## rhombohedral Sc3Ag2AsO4 [#166]
ML-r²SCAN results
formation energy: -2.5 eV/atom

## triclinic W7VNb16O56 [#2]
ML-r2SCAN+U results
formation energy: -2.7 eV/atom

## tetragonal La12ScIn3Ge12Rh3 [#139]
ML-r²SCAN results
formation energy: -0.9 eV/atom

## cubic Pb26TlSe26Br [#225]
ML-r²SCAN results
formation energy: -0.7 eV/atom